Throughout this document, values are a machine-learned model's estimates of what the named functional would produce, not calculations or measurements. Some random noise has been added.

The table lists the surrogate HSE06 pair binding energy for a single B interstitial and a single C atom replacing N in adjacent positions in the bulk hexagonal BN lattice (remark: all defects neutral) as 5.1 eV.
The surrogate HSE06 number for the complex binding energy (sum of the two neutral formation energies minus that of the neutral pair) of the 1NN complex of Be occupying one Zr site with a single B atom replacing Zr in Hf0.5Zr0.5O2 in hafnia's polar orthorhombic form, with Hf and Zr in alternate (001) planes is about 0.07 eV.
The short answer is that the surrogate HSE06 pair dissociation energy (energy needed to split the neutral pair into isolated neutral defects) for a complex of Co substituting for C and substitutional Mg at nearest-neighbour separation in C is about 3.2 eV.
Estimated binding energy (energy released when two neutral defects form a neutral pair) for substitutional In on the Sn site with interstitial Zr as its nearest neighbour in SnO (P4/nmm) (surrogate HSE06): 1.2 eV.
Question: For a defect pair in ZrSiO4 (I41/amd) with interstitial F next to a single Ti atom replacing Si, what is the pair binding energy (energy of the isolated neutral defects minus that of the neutral pair) in surrogate HSE06? Answer: 2.0 eV.
In surrogate HSE06, the neutral-state binding energy associated with one Sc atom in place of a host Ti atom next to an interstitial O atom in rutile TiO2 is 0.58 eV.
At the surrogate HSE06 level, the pair stabilization energy (energy saved by combining two neutral defects into a neutral complex) for wurtzite GaN with interstitial Hf sitting right next to the Pd-on-Ga substitution is 4.18 eV.
